According to ML-r²SCAN with HSE06 band edges, aluminum incorporated on the germanium sublattice in monoclinic Ge4SiTe6 in Cc, #9 (remark: further charges may be stable) has a transition level above valence band (0/-1) of 0.35 eV.
According to ML-r²SCAN+rVV10 with HSE06 band edges, chromium incorporated on the indium sublattice in orthorhombic InAl4P5 in Imm2, #44 (remark: further charges may be stable) has a transition level above valence band (0/-1) of 1.46 eV.
According to ML-r²SCAN+rVV10 with HSE06 band edges, antimony incorporated on the cadmium sublattice in orthorhombic HgCd2Te3 in Cmc2_1, #36 (remark: further charges may be stable) has a transition level above valence band (0/-1) of 1.12 eV.
At the ML-r²SCAN with HSE06 band edges level, Al on Ge's site in Ag2ZnGeS4 in I-4 (remark: further charges may be stable) shows a transition level above valence band (0/-1) of 0.15 eV.
According to ML-HSE, an oxygen vacancy in triclinic CuTi4V7O28 in P1, #1 (remark: further charges may be stable) has a transition level above valence band (0/-1) of 1.80 eV.
At the ML-r²SCAN with HSE06 band edges level, Y on La's site in LaNbO4 in I41/a (remark: further charges may be stable) shows a transition level above valence band (0/-1) of 5.42 eV.
At the ML-DD-RSH-CAM level, niobium incorporated on the zirconium sublattice in hexagonal Zr2N2Se in P6_3/mmc, #194 (remark: further charges may be stable) shows a transition level above valence band (0/-1) of 1.52 eV.
According to ML-r²SCAN with HSE06 band edges, a sulfur vacancy in rhombohedral BiMg2Sc3S8 in R-3m, #166 (remark: further charges may be stable) has a transition level above valence band (0/-1) of 2.34 eV.